## Ag2Pd(SO4)2 (P-1), neutral O vacancy, O-rich
ML-r2SCAN results
formation energy E_f: 2.35 eV

## In₄Sb₂S₉ (P2₁/m, #11), neutral Sb-site vacancy, under antimony-rich conditions
ML-r2SCAN+rVV10 results
formation energy E_f: 2.63 eV

## Rh₈Pt₈O₂₇ (R3m, #160), neutral O-site vacancy, under oxygen-rich conditions
ML-r2SCAN results
formation energy E_f: 1.98 eV

## BeHf(BO3)2 (Pnn2), neutral O vacancy, O-rich
ML-r2SCAN+U results
formation energy E_f: 6.85 eV

## Si₂H₄B₂Se₂ (C2/c, #15), neutral B-site vacancy, under boron-rich conditions
ML-r2SCAN+rVV10 results
formation energy E_f: 1.17 eV

## TiMnNiGe (F4̄3m, #216), neutral Ni-site vacancy, under nickel-rich conditions
ML-r2SCAN results
formation energy E_f: 0.38 eV

## SrCa₂MoO₆ (P1̄, #2), neutral O-site vacancy, under oxygen-rich conditions
ML-r2SCAN results
formation energy E_f: 4.78 eV

## OsPdSb6 (C2/m), neutral Os vacancy, Os-rich
ML-r2SCAN results
formation energy E_f: 1.90 eV

## MgIrTaO₆ (P4₂nm, #102), neutral O-site vacancy, under oxygen-rich conditions
ML-r2SCAN results
formation energy E_f: 3.20 eV

## Ag₂HgSiSe₃S (Pmn2₁, #31), neutral S-site vacancy, under sulfur-rich conditions
ML-r2SCAN+rVV10 results
formation energy E_f: 1.84 eV

## Ti₄TaH₅ (R3̄m, #166), neutral H-site vacancy, under hydrogen-rich conditions
ML-r2SCAN results
formation energy E_f: 1.18 eV

## ThNiBN (P4/nmm), neutral N vacancy, N-rich
ML-r2SCAN results
formation energy E_f: 3.43 eV

## pyrochlore yttrium ruthenate, neutral Y-site vacancy, under yttrium-rich conditions
ML-r2SCAN results
formation energy E_f: 9.42 eV

## V₄CuBiPd₂Se₁₁ (P2/m, #10), neutral Se-site vacancy, under selenium-rich conditions
ML-r2SCAN+rVV10 results
formation energy E_f: 1.65 eV

## CuCd₂AlSe₄ (Cm, #8), neutral Se-site vacancy, under selenium-rich conditions
ML-r2SCAN results
formation energy E_f: 2.32 eV

## GeIr₃O₈ (P3₂21, #154), neutral O-site vacancy, under oxygen-rich conditions
ML-r2SCAN results
formation energy E_f: 3.17 eV

## Bi2Mg3Zn2 (Cmmm), neutral Mg vacancy, Mg-rich
ML-r2SCAN results
formation energy E_f: 0.41 eV

## Ni₃Al₂TiO₈ (R3̄m, #166), neutral O-site vacancy, under oxygen-rich conditions
ML-r2SCAN results
formation energy E_f: 5.48 eV

## CaTiSi₂Se₆ (P2₁/c, #14), neutral Si-site vacancy, under silicon-rich conditions
ML-r2SCAN+rVV10 results
formation energy E_f: 2.12 eV

## YBiS₃ (C2/m, #12), neutral S-site vacancy, under sulfur-rich conditions
ML-r2SCAN results
formation energy E_f: 2.18 eV

## WAl2Ni3Pd3 (Ama2), neutral Ni vacancy, Ni-rich
ML-r2SCAN results
formation energy E_f: 1.46 eV

## Zr₅Si₂Bi (I4/mcm, #140), neutral Bi-site vacancy, under bismuth-rich conditions
ML-r2SCAN results
formation energy E_f: 3.89 eV

## Sb₅NaS₈ (C2, #5), neutral S-site vacancy, under sulfur-rich conditions
ML-r2SCAN+rVV10 results
formation energy E_f: 1.25 eV

## Ba₃HgTi₄O₁₂ (I4mm, #107), neutral Ti-site vacancy, under titanium-rich conditions
ML-r2SCAN results
formation energy E_f: 13.39 eV